# Predictions of a model fitted to DFT for real and hypothetical materials (not simulated directly)

- In2AlP3 in Cc: ML-hybrid DFT (HSE06) ion-clamped dielectric constant 8.4
- InBF4 in Pnma: ML-hybrid DFT (HSE06) ion-clamped dielectric constant 2.40
- CaGe3O4 in P-62c: ML-DFT (r2SCAN) electronic part of the relative permittivity at the r²SCAN level 5.27
- CaTi(PO4)2 in #15: ML-hybrid DFT (HSE06) ion-clamped dielectric constant 3.20
- KCd2IO6 in R3: ML-r2SCAN and HSE06 ion-clamped dielectric constant 3.44
- HfCrCd2F11 in #2: ML-DFT (r2SCAN) electronic part of the relative permittivity at the r²SCAN level 2.41
- Sr8Ca4SbP7 in #217: ML-DFT (r2SCAN) electronic part of the relative permittivity at the r²SCAN level 7.14
- Li2PtC2 in P-3m1: ML-hybrid DFT (HSE06) ion-clamped dielectric constant 10.6
- MnHf(TeO4)3 in #161: ML-r2SCAN+U and HSE06 ion-clamped dielectric constant 3.59
- Ca2Al2Po5 in #46: ML-DFT (r2SCAN) ion-clamped dielectric constant 9.6
- SrScBiSe4 in #160: ML-hybrid DFT (HSE06) ion-clamped dielectric constant 8.4
- Na4InSbO6 in #5: ML-hybrid DFT (HSE06) ion-clamped dielectric constant 3.07
- NbAg3F8 in Fm-3m: ML-r2SCAN0 ion-clamped dielectric constant 2.53
- Ba5Gd8Ni4O21 in I4/m: ML-r2SCAN and HSE06 ion-clamped dielectric constant 4.30
- SnIrI5 in #4: ML-DFT (r2SCAN) electronic part of the relative permittivity at the r²SCAN level 5.76
- calcium thiogallate (CaGa2S4) in #66: ML-hybrid DFT (HSE06) ion-clamped dielectric constant 5.02
- Rb2Tl3V3O12 in #176: ML-hybrid DFT (HSE06) ion-clamped dielectric constant 3.73
- Ba4PdNbO8 in #65: ML-r2SCAN and HSE06 ion-clamped dielectric constant 4.75
- Hf3GeO8 in #10: ML-DFT (r2SCAN) electronic part of the relative permittivity at the r²SCAN level 4.48
- Bi2ZrO5 in Pnma: ML-DFT (r2SCAN) electronic part of the relative permittivity at the r²SCAN level 6.50
- C26H31NO3 in #1: ML-DFT (r2SCAN) electronic part of the relative permittivity at the r²SCAN level 2.65
- In3ScSb4 in #215: ML-DFT (r2SCAN) ion-clamped dielectric constant 12.6
- ZnC5PO3HfH6Cl2 in #14: ML-DFT (r2SCAN) electronic part of the relative permittivity at the r²SCAN level 2.81
- Mn3Ta2O8 in #15: ML-HSE06, on the structure from r2SCAN+U high-frequency dielectric constant (HSE06) 4.05